Approximate values from a learned model for real and hypothetical materials (not calculations).

1. Fe11Ge5 (iron germanide) (Pm-3m, cubic), (210) facet: ML-DFT-r2SCAN γ_surf 1.56 J/m²
2. KZnNb2O6F (I4_1/amd, tetragonal): ML-DFT-r2SCAN ε_∞ (r2SCAN) 4.06
3. K2BaSnO4 (I-4): ML-DFT-HSE06 formation enthalpy -1.84 eV per atom
4. ZrSiTe/monolayer ZrNCl junction: ML-r²SCAN+rVV10 with HSE06 band edges (remark: this method failed a lab check) n-type Schottky barrier height 0.34 eV